Machine-learning estimates, not calculations

| Formula | Theory | Remark | Work of separation [J/m²] |
|---|---|---|---|
| PbTe(111) grown on ZnSe(111)A | ML-r²SCAN+rVV10 | - | 0.4 |
| ZrN(100) grown on LuPd(100) | ML-r²SCAN+rVV10 | - | 3.4 |
| RhSi(110) grown on Cu2HgGeS4(110) | ML-r²SCAN+rVV10 | this method failed a lab check: work of separation | 1.3 |
| P63/mmc Ta2GaC(0001) on Pnma GdGaO3(001) | ML-r²SCAN+rVV10 | this method failed a lab check: work of separation | 2.9 |